Sc3HfPt2 (Pmc21, orthorhombic) was studied in ML-DFT (r2SCAN), where its estimated band-gap energy equals 0.00 eV.
IrSI (R-3m, rhombohedral) was studied in ML-r2SCAN+rVV10, where its estimated band-gap energy equals 1.09 eV.
Within ML-TASK, Cu2MgPbS4 (I-42m, tetragonal) is found to have an estimated band-gap energy of 0.38 eV.
Within ML-DFT (r2SCAN), Ge16NbSi15O48 (P1) is found to have an estimated band-gap energy of 1.15 eV.
Within ML-DFT (r2SCAN), K3BSe3 (P63/m) is found to have an estimated band-gap energy of 2.54 eV.
Within ML-DFT (r2SCAN), CsTlZnB2O5 (P-1, triclinic) is found to have an estimated band-gap energy of 3.92 eV.
Within ML-rev-vdW-DF2, Pm2SCl2 (R-3m) (remark: 4f levels left out) is found to have an estimated band-gap energy of 0.00 eV.
Within ML-DFT (r2SCAN), Ga25Co9Cu6 (Cmmm, orthorhombic) is found to have an estimated band-gap energy of 0.00 eV.
Within ML-r2SCAN+rVV10, C12H21ClN2O (P-1, triclinic) is found to have an estimated band-gap energy of 4.11 eV.
Al10CdHgTe15O8 (P21/m) was studied in ML-r2SCAN+rVV10, where its estimated band-gap energy equals 0.32 eV.
Al3Ir8Ge5 (R3m, rhombohedral) was studied in ML-DFT (PBEsol), where its estimated band-gap energy equals 0.00 eV.
LiInSn2P4 (I-4, tetragonal) was studied in ML-DFT (r2SCAN), where its estimated band-gap energy equals 1.30 eV.